Compound & Space group & Functional & Remark & Result \\
\hline
RhSiAsP & P2₁ & ML-r2SCAN & - & estimated VBM–CBM gap 0.08 eV \\
Pb₂Co₃Sn & R3̄m & ML-r2SCAN & - & estimated VBM–CBM gap 0.00 eV \\
Sc₃V₇B₄CN₄ & P2/m & ML-r2SCAN & - & compression modulus 251 GPa \\
Si(111) contacted by YIr, with Pt segregation & - & ML-r²SCAN with HSE06 band edges & this method failed a lab check & Schottky barrier to the conduction band 0.40 eV \\
amorphous Hf0.7Y0.3O1.59N0.18 on GaN & - & ML-r²SCAN with hybrid band edges & a learned potential made the glass; this method failed a lab check & conduction-band offset ΔEc (insulator relative to the semiconductor) 1.55 eV \\
Cu(111) contact to single-layer WSe₂ & - & ML-r²SCAN+rVV10 & - & work of separation without relaxation 0.78 J m⁻² \\
ZrB₂(112̄0) [P6/mmm]/SrSnO₃(010) [Pnma] Schottky contact & - & ML-r²SCAN+rVV10 with HSE06 band edges & this method failed a lab check & Schottky barrier to the conduction band 0.31 eV \\
BaF₂(111) [Fm3̄m] on a TiO₂(110) [P4₂/mnm] substrate & - & ML-r²SCAN+rVV10 with HSE06 band edges & - & Ev(film) - Ev(substrate) -2.31 eV \\